# Properties predicted by machine learning for possibly hypothetical materials (not simulated directly)

ML-r2SCAN meta-GGA run on melt-quenched amorphous Si-Sc-Y-O (cation ratio Si:Sc:Y = 82:13:5) (remark: a learned potential made the glass) finished: predicted gap with tail states = 4.63 eV
ML-r²SCAN+D3 run on melt-quenched amorphous Se-Ga-Si-As (18 at.% Ga, 15 at.% Si and 4 at.% As, balance Se) (remark: a learned potential made the glass) finished: predicted gap without tail states = 1.96 eV
ML-r2SCAN meta-GGA run on melt-quenched amorphous Te₂₄.₈Sc₉.₃Al₁.₈O₅₉.₆N₄.₅ (remark: a learned potential made the glass) finished: predicted gap with tail states = 2.45 eV
ML-HSE06 hybrid DFT run on amorphous Cd80Al11Ta9 oxide (remark: a learned potential made the glass) finished: predicted gap with tail states = 3.28 eV